| Compound | Symmetry | Method | Bare conduction-electron plasma energy Ep [eV] |
|---|---|---|---|
| ScTi2AuCu2Ge3 | R-3m | ML-r2SCAN | 1.87 |